A fitted model's guesses for possibly hypothetical materials (not first-principles results).

## AcSeI [P4/nmm]
ML-r2SCAN+rVV10 results
hole density of states mass: 2.32 m_e